Surrogate-model predictions

Task: estimate the ML-r²SCAN+rVV10 result for the hexagonal TaS<sub>2</sub>(0001)/orthorhombic Nb<sub>2</sub>C(100) interface.
Answer: work of separation 2.51 J/m2

Q: What does ML-r²SCAN+rVV10 give for I41/a BaWO4(001) on P21/c Ca3WO6(001)?
A: The work of separation is 1.36 J/m2.